Estimates, from a fitted model

By comparison, the ML-estimated fundamental gap of Ba<sub>0.5</sub>Sr<sub>0.5</sub>HfO<sub>3</sub> is 5.69 eV.
Q: What is the ML-estimated bandgap of SnP4O12?
A: 7.0 eV.
OK so ZnPd<sub>3</sub>O<sub>6</sub> has an ML-estimated band gap of 1.04 electronvolts.
Yes — the room-temperature ML-estimated band-gap energy of AlInCu<sub>2</sub>O<sub>4</sub> is 2.6 electron volts.
Lab notebook, p. 12: GdClS, ML-estimated energy gap = 4.1 eV
ML-estimated fundamental gap of BeZn<sub>4</sub>Se<sub>5</sub> is 3.1 eV at RT.
In the case of RbSmP<sub>2</sub>S<sub>7</sub>, the room-temperature ML-estimated energy gap is 2.96 eV.
The ML-estimated band gap of Bi<sub>1.58</sub>In<sub>0.42</sub>Se<sub>3</sub>, for what it's worth, is 0.87 electron volts.